Output of a DFT surrogate for known or invented materials

We ran ML-r2SCAN on TiNb3Fe8Ge8 [P-3m1] and found that its ρ × λ (best axis) is 33.4 ×10⁻¹⁶ Ω m².
We ran ML-r2SCAN on Ca5TmMg2Al2Ga [P-3m1] and found that its ρ × λ (best axis) is 21.6 ×10⁻¹⁶ Ω m².